Estimates for ideal, clean interfaces

fcc Al(110)/L12 HfIr3(111) interface
functional: ML-r2SCAN+rVV10
work of separation: 4.4 J/m^2

tetragonal AgLaOS(001)/orthorhombic BaPbO3(001) interface
functional: ML-r2SCAN+rVV10
work of separation: 1.08 J/m^2

rhombohedral CsGeI3(11-20)/orthorhombic As2O5(100) interface
functional: ML-r2SCAN+rVV10
work of separation: 0.74 J/m^2

Hf(0001) coating on Mo5Si3(101)
functional: ML-r2SCAN+rVV10
remark: this method has passed no lab check, and failed one on pairs that react
work of separation: 4.48 J/m^2

rhombohedral Sr2NI(0001)/wurtz-stannite AgCd2GaS4(010) interface
functional: ML-r2SCAN+rVV10
work of separation: 0.32 J/m^2

cubic SrMg(100)/hexagonal MnTe(10-10) interface
functional: ML-r2SCAN+rVV10
remark: this method failed a lab check: work of separation
work of separation: 1.4 J/m^2

tetragonal Zr9S2(001)/cubic GeTe(100) interface
functional: ML-r2SCAN+rVV10
remark: this method failed a lab check: work of separation
work of separation: 2.77 J/m^2

cubic RuAl(100)/tetragonal MgF2(100) interface
functional: ML-r2SCAN+rVV10
remark: this method failed a lab check: work of separation
work of separation: 0.88 J/m^2

β-W(110)/orthorhombic Ba2ZnSb2(011) interface
functional: ML-r2SCAN+rVV10
remark: this method failed a lab check: work of separation
work of separation: 2.06 J/m^2

Al(111) on Al-ended Ti2AlC(0001) (211 MAX structure)
functional: ML-r2SCAN+rVV10
remark: this method has passed no lab check, and failed one on pairs that react
work of separation: 2.07 J/m^2

rhombohedral CaSnF6(01-12)/rhombohedral InF3(01-12) interface
functional: ML-r2SCAN+rVV10
work of separation: 1.4 J/m^2

hexagonal SrPd5(11-21)/hexagonal Zn(0001) interface
functional: ML-r2SCAN+rVV10
work of separation: 2.87 J/m^2

Fd-3m NdPt2(100) on P-3m1 Ho2O2Se(01-11)
functional: ML-r2SCAN+rVV10
remark: this method failed a lab check: work of separation
work of separation: 1.55 J/m^2

Fm-3m ErAs(100) on Pnma SrNbO3(010)
functional: ML-r2SCAN+rVV10
work of separation: 2.21 J/m^2

Pn-3m Ag2O(110) on Pn-3m SiC2N4(110)
functional: ML-r2SCAN+rVV10
work of separation: 0.52 J/m^2

In(101) on NbSi2(11−21) (C40 structure)
functional: ML-r2SCAN+rVV10
remark: this method has passed no lab check, and failed one on pairs that react
work of separation: 1.88 J/m^2

hexagonal BeO(11-20)/PbFCl-type BaHBr(001) interface
functional: ML-r2SCAN+rVV10
work of separation: 0.36 J/m^2

cubic MgPd(110)/triclinic HfZrO4(001) [baddeleyite (001)] interface
functional: ML-r2SCAN+rVV10
remark: this method failed a lab check: work of separation
work of separation: 1.37 J/m^2

cubic Sc3InN(111)/hexagonal Hf2S(0001) interface
functional: ML-r2SCAN+rVV10
work of separation: 3.67 J/m^2

hexagonal AuSn(10-11)/hexagonal Ti2AlC(0001) interface
functional: ML-r2SCAN+rVV10
work of separation: 3.42 J/m^2

tetragonal MnIr(112)/rhombohedral CaCN2(01-12) interface
functional: ML-r2SCAN+rVV10
remark: this method failed a lab check: work of separation
work of separation: 1.44 J/m^2

tetragonal Ta2Se(001)/C15 ZrW2(100) interface
functional: ML-r2SCAN+rVV10
work of separation: 1.9 J/m^2

η′-Cu6Sn5(110)/cubic GaP(110) interface
functional: ML-r2SCAN+rVV10
remark: this method failed a lab check: work of separation
work of separation: 1.16 J/m^2

Pnnm PtGe2(110) on Fd-3m ZnGa2O4(110)
functional: ML-r2SCAN+rVV10
remark: this method failed a lab check: work of separation
work of separation: 1.43 J/m^2

Cmcm SrSn(010) on Pm-3m ScF3(110)
functional: ML-r2SCAN+rVV10
remark: this method failed a lab check: work of separation
work of separation: 0.62 J/m^2

orthorhombic Ba2ZnAs2(110)/tetragonal CuGaSe2(101) interface
functional: ML-r2SCAN+rVV10
work of separation: 0.82 J/m^2

Pnma Ba3GeO(010) on Fm-3m MgS(100)
functional: ML-r2SCAN+rVV10
work of separation: 0.74 J/m^2

tetragonal Ta2Se(001)/orthorhombic SrSi6N8(100) interface
functional: ML-r2SCAN+rVV10
remark: this method failed a lab check: work of separation
work of separation: 0.66 J/m^2

cubic TiRu(110)/orthorhombic CoB(001) interface
functional: ML-r2SCAN+rVV10
work of separation: 4.63 J/m^2

CuPd(110) coating on KBr(001)
functional: ML-r2SCAN+rVV10
remark: this method failed a lab check: a work of adhesion's change between two substrates
work of separation: 0.58 J/m^2

bcc V(111)/hexagonal Sr(10-10) interface
functional: ML-r2SCAN+rVV10
work of separation: 2.08 J/m^2

Pm-3m RuAl(110) on P4/nmm NdOBr(001)
functional: ML-r2SCAN+rVV10
remark: this method failed a lab check: work of separation
work of separation: 0.4 J/m^2